C4H16Cl2N8NiTe4 (I4)
functional: ML-r2SCAN+rVV10 shifted to the HSE06 gap
ordinary refractive index at 589 nm: 2.14

Rb3CuCl4 (I-42m, no. 121)
functional: ML-r2SCAN+rVV10 shifted to the HSE06 gap
ordinary refractive index at 589 nm: 1.65

Li2BaSnSe4 (I-4, no. 82)
functional: ML-r2SCAN+rVV10 shifted to the HSE06 gap
ordinary refractive index at 589 nm: 2.52

ScInSeO (R3m, no. 160)
functional: ML-r2SCAN+rVV10 shifted to the HSE06 gap
ordinary refractive index at 589 nm: 3.68

AcScOsN6 (P312)
functional: ML-r2SCAN shifted to the HSE06 gap
ordinary refractive index at 589 nm: 3.79

LaTiBO5 (P31, no. 144)
functional: ML-r2SCAN shifted to the HSE06 gap
ordinary refractive index at 589 nm: 2.05

CaFe2O4 (P6322, no. 182)
functional: ML-r2SCAN+U shifted to the HSE06 gap
ordinary refractive index at 589 nm: 1.98

KSeF6 (R-3, no. 148)
functional: ML-r2SCAN+U shifted to the HSE06 gap
ordinary refractive index at 589 nm: 1.60